Estimates, from a fitted model

For each compound: ML-estimated formation enthalpy [eV/atom]; ML-estimated bulk modulus [GPa]; ML-estimated hardness [gigapascals]
RuMn2O6: -1.57 210 11.8
N8O3: 0.33 7.6 1.19
Ag3SbSe4 (I-42m, tetragonal): -0.15 42 0.98
thulium monophosphide: -1.74 100 6.8
NiNa8SO8 (P21/c): -1.85 54 2.24
TePt4O7: -0.63 160 9.2
SbTe: -0.12 38 0.75
CuF4 (Fdd2, orthorhombic): -1.20 24 2.27